# Machine-learning estimates for materials that may not exist (not simulated directly)

## Rb3IO5 [Cmcm]
ML-r²SCAN with spin–orbit coupling results
linear-in-k valence-band spin-splitting parameter: 0.0000 eV Å

## NdSF [P4/nmm]
ML-HSE06 results
remark: 4f moments left out
magnetic moment per atom: 0.000 μB/atom

## MoSe2O5 [No. 15]
ML-HSE06 results
estimated band gap including spin-orbit coupling: 1.47 eV

## AgZnScF6 [No. 163]
ML-r2SCAN results
estimated V(∂Eg^dir/∂V): 2.78 eV